BaSr<sub>2</sub>LaO<sub>4</sub>F (I4/mcm), V<sub>Sr</sub>, in the growth limit that most favours this defect
functional: ML-r2SCAN with HSE06 band edges
remark: further charges may be stable
formation energy with Fermi level in mid gap: -0.41 eV